* Ge–Si–Se–S glass (9 at.% Ge, 6 at.% Si, 21 at.% Se and 64 at.% S): ML-r²SCAN+D3 (remark: a learned potential made the glass) estimated electronic band gap ignoring tail states 2.23 eV
* Ga–Ge–Si–Te glass (11 at.% Ga, 10 at.% Ge, 40 at.% Si and 39 at.% Te): ML-r²SCAN+D3 (remark: a learned potential made the glass) estimated electronic band gap ignoring tail states 1.26 eV
* amorphous Si52Al44Ta4 oxynitride with 30% N: ML-DFT-r2SCAN (remark: a learned potential made the glass) estimated E_gap (incl. tail states) 3.31 eV
* Si–As–Se glass (10 at.% Si, 25 at.% As and 65 at.% Se): ML-DFT-HSE06 (remark: a learned potential made the glass) estimated electronic band gap ignoring tail states 2.43 eV
* Ga–As–Se glass (7 at.% Ga, 21 at.% As and 72 at.% Se): ML-r²SCAN+D3 (remark: a learned potential made the glass) estimated electronic band gap ignoring tail states 1.50 eV
* La-Si-Y-Mg-O-N glass (cation ratio La:Si:Y:Mg = 57:29:12:2, N/(N+O) = 0.31): ML-DFT-r2SCAN (remark: a learned potential made the glass) estimated E_gap (incl. tail states) 2.90 eV
* Al-Si-Sc-O-N glass (cation ratio Al:Si:Sc = 54:41:5, N/(N+O) = 0.26): ML-DFT-HSE06 (remark: a learned potential made the glass) estimated E_gap (incl. tail states) 4.38 eV
* Si–Sb–Te–Se glass (5 at.% Si, 12 at.% Sb, 13 at.% Te and 70 at.% Se): ML-r²SCAN+D3 (remark: a learned potential made the glass) estimated electronic band gap ignoring tail states 1.20 eV
* AlSiMgYOx glass (Al:Si:Mg:Y = 39:34:15:12): ML-DFT-r2SCAN (remark: a learned potential made the glass) estimated E_gap (incl. tail states) 4.39 eV
* Si-Ta-Al-O-N glass (cation ratio Si:Ta:Al = 73:14:13, N/(N+O) = 0.17): ML-DFT-HSE06 (remark: a learned potential made the glass) estimated E_gap (incl. tail states) 3.89 eV
* SiTiSrOx glass (Si:Ti:Sr = 54:34:12): ML-DFT-r2SCAN (remark: a learned potential made the glass) estimated E_gap (incl. tail states) 3.27 eV
* SrSiMgTiOx glass (Sr:Si:Mg:Ti = 50:33:10:7): ML-DFT-r2SCAN (remark: a learned potential made the glass) estimated E_gap (incl. tail states) 3.77 eV
* SiAlYOx glass (Si:Al:Y = 60:33:7): ML-DFT-HSE06 (remark: a learned potential made the glass) estimated E_gap (incl. tail states) 5.82 eV
* SiSrTaOx glass (Si:Sr:Ta = 51:26:23): ML-DFT-HSE06 (remark: a learned potential made the glass) estimated E_gap (incl. tail states) 5.17 eV
* Si-Mg-O-N glass (cation ratio Si:Mg = 83:17, N/(N+O) = 0.19): ML-DFT-HSE06 (remark: a learned potential made the glass) estimated E_gap (incl. tail states) 4.76 eV
* AlSiYOx glass (Al:Si:Y = 52:37:11): ML-DFT-HSE06 (remark: a learned potential made the glass) estimated E_gap (incl. tail states) 5.61 eV
* amorphous Si46Ta45Al9 oxynitride with 27% N: ML-DFT-r2SCAN (remark: a learned potential made the glass) estimated E_gap (incl. tail states) 2.59 eV
* Ge–As–Se glass (10 at.% Ge, 35 at.% As and 55 at.% Se): ML-DFT-HSE06 (remark: a learned potential made the glass) estimated electronic band gap ignoring tail states 2.21 eV
* Ge–Si–S glass (24 at.% Ge, 15 at.% Si and 61 at.% S): ML-DFT-HSE06 (remark: a learned potential made the glass) estimated electronic band gap ignoring tail states 2.95 eV
* SiMgTiOx glass (Si:Mg:Ti = 50:33:17): ML-DFT-r2SCAN (remark: a learned potential made the glass) estimated E_gap (incl. tail states) 3.18 eV
* Ge–Si–Te glass (43 at.% Ge, 29 at.% Si and 28 at.% Te): ML-r²SCAN+D3 (remark: a learned potential made the glass) estimated electronic band gap ignoring tail states 1.20 eV
* Sb–Te glass (13 at.% Sb and 87 at.% Te): ML-r²SCAN+D3 (remark: a learned potential made the glass) estimated electronic band gap ignoring tail states 0.85 eV
* Sb–Te glass (37 at.% Sb and 63 at.% Te): ML-DFT-HSE06 (remark: a learned potential made the glass) estimated electronic band gap ignoring tail states 1.17 eV
* SiLaOx glass (Si:La = 62:38): ML-DFT-HSE06 (remark: a learned potential made the glass) estimated E_gap (incl. tail states) 5.80 eV